Task: estimate the ML-r2SCAN+rVV10 with HSE06 band edges result for the rhombohedral CuAlO2(01-12)/ε-GaSe(0001) heterojunction.
Answer: E_v(film) - E_v(substrate) -0.28 eV

Task: estimate the ML-r2SCAN+rVV10 with HSE06 band edges result for the orthorhombic PbO(100)/hexagonal MoTe2(0001) heterojunction.
Answer: E_v(film) - E_v(substrate) -0.54 eV

Q: What does ML-r2SCAN+rVV10 with HSE06 band edges give for the cubic PbS(100)/tetragonal HfO2(101) heterojunction?
A: The E_v(film) - E_v(substrate) is 3.24 eV.

Task: estimate the ML-r2SCAN+rVV10 with HSE06 band edges result for the cubic CaO(100)/cubic ErNiSb(110) heterojunction, coincidence cell 2 (remark: 4f levels left out).
Answer: E_v(film) - E_v(substrate) -3.52 eV

Q: What does ML-r2SCAN+rVV10 with HSE06 band edges give for the InSe(0001) (P63/mmc)/tetragonal CaHI(001) heterojunction?
A: The E_v(film) - E_v(substrate) is 1.05 eV.

Task: estimate the ML-r2SCAN+rVV10 with HSE06 band edges result for the tetragonal Ga2Te5(121)/hexagonal BN(0001) heterojunction.
Answer: E_v(film) - E_v(substrate) 1.15 eV

Q: What does ML-r2SCAN+rVV10 with HSE06 band edges give for the monoclinic NdS2(100)/tetragonal BaTiO3(110) heterojunction, coincidence cell 2 (remark: 4f levels left out)?
A: The E_v(film) - E_v(substrate) is 2.23 eV.

Q: What does ML-r2SCAN+rVV10 with HSE06 band edges give for the anti-bixbyite Mg3P2(100)/cubic Si(111) heterojunction, coincidence cell 2?
A: The E_v(film) - E_v(substrate) is -1.03 eV.

Q: What does ML-r2SCAN+rVV10 with HSE06 band edges give for the hexagonal SrIn2P2(10-10)/hexagonal CaP(10-10) heterojunction?
A: The E_v(film) - E_v(substrate) is 0.69 eV.

Task: estimate the ML-r2SCAN+rVV10 with HSE06 band edges result for the cubic AlP(110)/cubic BaSnO3(100) heterojunction.
Answer: E_v(film) - E_v(substrate) 2.07 eV

Q: What does ML-r2SCAN+rVV10 with HSE06 band edges give for the cubic Th3P4(110)/rhombohedral Bi2Te3(0001) heterojunction?
A: The E_v(film) - E_v(substrate) is 0.33 eV.

Q: What does ML-r2SCAN+rVV10 with HSE06 band edges give for Pm-3m KMgH3(110) on R-3m CuInO2(11-20), fit 2?
A: The E_v(film) - E_v(substrate) is -0.92 eV.